# Machine-learning estimates for possibly hypothetical materials (not first-principles results)

Within ML-r2SCAN+rVV10, amorphous Ta31Co30Mg22Si17 oxide (remark: a learned potential made the glass) is found to have a formation energy of -2.76 eV/atom.
Al1 Ba1 Cr2 O8 (P1, triclinic) was studied in ML-r2SCAN+U, where its mean electron effective mass equals 9.9 m_e.